ML estimates for known or invented materials (not simulated directly):

ML-r2SCAN run on SrAlSi4N7 (space group P63mc) finished: ε(0) = 11.9
ML-r2SCANh run on Cu2ZnSnSe2S2 (space group Pmn21) finished: ε(0) = 11.2
ML-r2SCANh run on La2YScS6 (space group P1) finished: ε(0) = 18.9
ML-r2SCAN and r2SCAN+rVV10 run on InGa2As3 (space group Cc) finished: ε(0) = 14.6
ML-r2SCAN+U and HSE06 run on Na2CoMn3O8 (space group C2/m) finished: ε(0) = 9.7
ML-r2SCAN run on Mg2SiS4 (space group Pnma) finished: ε(0) = 8.7
ML-r2SCAN run on Th2N2Se (space group I4/mmm) finished: ε(0) = 33.4
ML-r2SCAN run on Hg3SrZn2W2O12 (space group C2/m) finished: ε(0) = 28.6
ML-r2SCAN+U+rVV10 and HSE06 run on KLiUBr6 (space group P21) finished: ε(0) = 6.8
ML-r2SCAN and r2SCAN+rVV10 run on K2TeO3 (space group P321) finished: ε(0) = 6.6
ML-r2SCAN run on LaAgTe2 (space group P-421m) finished: ε(0) = 17.7
ML-r2SCAN and r2SCAN+rVV10 run on Li2Fe2SeS3 (space group C2) finished: ε(0) = 9.2